Y6WO12(11-20) (R-3)/ThSiO4(100) (I4_1/amd) by ML-r2SCAN+rVV10 (remark: this method failed a lab check) -> work of separation (WoS) 1.3 J/m²
CoPt(001) (P4/mmm)/Ba3SiO5(112) (I4/mcm) by ML-r2SCAN+rVV10 (remark: this method failed a lab check) -> work of separation (WoS) 0.8 J/m²
HoAuSn(110) (F-43m)/Mg2NF(001) (I4_1/amd) by ML-r2SCAN+rVV10 (remark: this method failed a lab check) -> work of separation (WoS) 1.1 J/m²
R-3m B13C2(01-12) on Pnma YScO3(001) by ML-r2SCAN+rVV10 (remark: this method failed a lab check) -> work of separation (WoS) 2.9 J/m²
SiO2(101) (I-42d)/Ba2ZnN2(001) (I4/mmm) by ML-r2SCAN+rVV10 (remark: this method failed a lab check) -> work of separation (WoS) 1.5 J/m²
YNi2(111) (Fd-3m)/ZrO2(101) (P4_2/nmc) by ML-r2SCAN+rVV10 (remark: this method failed a lab check) -> work of separation (WoS) 2.0 J/m²
TaO2(110) (P4_2/mnm)/Cu2ZnGeTe4(001) (I-4) by ML-r2SCAN+rVV10 (remark: this method failed a lab check) -> work of separation (WoS) 0.9 J/m²
P63mc CdSe(0001)A on Pbcn CaB2O4(101) by ML-r2SCAN+rVV10 (remark: this method failed a lab check) -> work of separation (WoS) 0.5 J/m²
Pnma NiSi(001) on P-1 In4Sn3O12(001) by ML-r2SCAN+rVV10 (remark: this method failed a lab check) -> work of separation (WoS) 2.5 J/m²
Ta2B(101) (I4/mcm)/CaGe2O5(010) (P-1) by ML-r2SCAN+rVV10 (remark: this method failed a lab check) -> work of separation (WoS) 2.7 J/m²
ScSe(100) (Fm-3m)/BaTiO3(100) (P4mm) by ML-r2SCAN+rVV10 (remark: this method failed a lab check) -> work of separation (WoS) 1.6 J/m²
Nb5N6(0001) (P6_3/mcm)/SiGe(110) (F-43m) by ML-r2SCAN+rVV10 (remark: this method failed a lab check) -> work of separation (WoS) 2.1 J/m²